A fitted model's guesses for real and hypothetical materials (not simulated directly).

With ML-r2SCAN, we obtain for LaAuSi2 in Cmcm a sunlight absorbed by an opaque piece of 42.3 %.
Calculations on Ce6ScAlO2 in P312 with ML-r2SCAN yield a lowest plasmon of 11.4 eV.